Neural-network predictions for real and hypothetical materials

Task: estimate the ML-r2SCAN meta-GGA result for the (1-10) Be6Ge10P3C4N9 surface (P1, No. 1).
Answer: surface energy σ 1.94 J/m2

Task: estimate the ML-r2SCAN meta-GGA result for the (001) surface of Sr4InN2 (Cmcm).
Answer: surface energy σ 0.58 J/m2